Neural-network predictions

ML-r²SCAN+rVV10 run on triclinic I₂PdS (space group P-1, triclinic) finished: formation enthalpy = -0.18 eV atom⁻¹
ML-r²SCAN run on orthorhombic In₁₁N₁₂Y (space group Pmc2₁, orthorhombic) finished: clamped-ion permittivity ε_∞ computed with the r2SCAN functional = 8.2
ML-r²SCAN run on trigonal Ge₆LiRh₃ (space group P-3m1, trigonal), neutral Ge vacancy defect, in the germanium-rich limit finished: E_f = 0.67 eV
ML-r²SCAN+rVV10 run on non-crystalline Ge₁₃Nb₂₆S₆₁ (remark: a learned potential made the glass) finished: ρ = 3.67 g/cc
ML-r²SCAN+rVV10 with HSE06 band edges run on 1L HfSe₂/TaN(110) interface (remark: this method failed a lab check) finished: electron barrier height = 0.14 eV
ML-r²SCAN run on Cs2PdH6 (space group Fm-3m) finished: G = 5.1 GPa
ML-r²SCAN+rVV10 with HSE06 band edges run on ZrRh₃(111) [Pm-3m] on an AlSb(100) [F-43m] substrate, fit 2 (remark: this method failed a lab check) finished: electron barrier height = 1.11 eV
ML-r²SCAN+rVV10 with HSE06 band edges run on P42/mnm ZnF2(101) on R-3m MgB9N(10-11), fit 2 finished: valence-band offset (ZnF₂ minus MgB₉N) = -3.94 eV
ML-r²SCAN run on orthorhombic H₂O₆STh (space group Pnma, orthorhombic) (remark: without LO-TO splitting) finished: highest phonon wavenumber at q = 0 (without LO–TO splitting) = 3760 cm⁻¹
ML-r²SCAN run on largely disordered PtY deposited on a-HfSiO₄, with 7 interfacial O atoms per nm² (remark: a learned potential made the glass) finished: ideal work of separation with unrelaxed surfaces = 2.54 J m-2
ML-r²SCAN run on monoclinic Pt₅Rh₃Sn (space group P2/m, monoclinic) finished: unscreened plasma frequency = 4.20 eV
ML-r²SCAN+U run on hexagonal As₂Cs₂MnO₆ (space group P6₃/m, hexagonal) finished: estimated energy band gap = 3.34 eV
ML-r²SCAN run on Au(As) alloy at 650 K finished: grain boundary segregation free energy = -0.38 eV
ML-r²SCAN run on MgHfZn11 (space group C2/m) finished: unscreened plasma frequency = 4.95 eV
ML-r²SCAN run on amorphous Cu38Ta47W15 (remark: a learned potential made the glass) finished: E_form = 0.23 eV atom⁻¹
ML-r²SCAN run on rhombohedral Cu₂O₆PuSc (space group R-3, rhombohedral) finished: average electron effective mass = 4.5 m_e